Estimates from a network trained on simulations for known or invented materials:

According to ML-r2SCAN meta-GGA, a (111) slab of Cu1 Hf1 [Cmcm] has a WF of 4.10 eV.
At the ML model of a dielectric-dependent hybrid with spin–orbit coupling level, the Sr$_{0.5}$Ca$_{0.5}$TiO$_{3}$/K$_{0.5}$Ag$_{0.5}$TaO$_{3}$ interface grown on SrTiO$_{3}$(001) (remark: this method failed a lab check) shows a conduction band offset E$_{c}$(K$_{0.5}$Ag$_{0.5}$TaO$_{3}$) − E$_{c}$(Sr$_{0.5}$Ca$_{0.5}$TiO$_{3}$) of -0.05 eV.
According to ML-r2SCAN+rVV10, amorphous W$_{0.83}$Nb$_{0.17}$O$_{2.915}$ (remark: a learned potential made the glass) has a mass per unit volume of 5.07 g/cm³.
At the ML-r2SCAN meta-GGA level, Pt6 Sc1 Zn5 [P312] shows a B$_{0}$ of 183 GPa.
According to ML-HSE06 hybrid DFT, Br4 Cl2 Pd1 Rb2 [C2/m] has an estimated electronic band gap of 1.51 eV.
According to ML-r2SCAN+rVV10, a (010) slab of As1 Cs1 O3 [P2$_{1}$/c] has an ionisation energy of 6.50 eV.
At the ML-r2SCAN meta-GGA level, Al8 Au4 La1 Si1 [I4/mmm] shows a B$_{0}$ of 111 GPa.
At the ML-r2SCAN+rVV10 with HSE06 band edges level, I41md NbAs(001) on R-3m B6O(01-12) (remark: this method failed a lab check) shows a Φ$_{Bn}$ of 1.07 eV.
According to ML-HSE06 with spin–orbit coupling, the Al$_{0.375}$Ga$_{0.625}$As$_{0.5}$P$_{0.5}$/Zn$_{0.125}$Mg$_{0.875}$S interface grown on GaAs$_{0.375}$Sb$_{0.625}$(110) (remark: this method failed a lab check) has a conduction band offset E$_{c}$(Zn$_{0.125}$Mg$_{0.875}$S) − E$_{c}$(Al$_{0.375}$Ga$_{0.625}$As$_{0.5}$P$_{0.5}$) of 0.39 eV.
According to ML-evGW0, Ba2LaInS5 [Cmc21] has an estimated electronic band gap of 3.31 eV.
According to ML-r2SCAN+rVV10, C$_{15}$H$_{14}$N$_{2}$FS [P$\bar{1}$] has a m$_{e}$* of 5.5 m0.
At the ML-r2SCAN+rVV10 level, the Al$_{3}$Sc(111)/VC(110) interface (remark: this method failed a lab check) shows a separation work of 3.97 J m-2.